Output of a DFT surrogate for materials that may not exist:

Ba2PbO3 (space group No. 2), missing O atom; ML-r2SCAN with HSE06 band edges (remark: further charges may be stable); charge-state transition level (+/0) referenced to the VBM 2.11 eV
CsYMgSe3 (space group No. 28); ML-r2SCAN+rVV10; conduction-band effective mass 0.66 m₀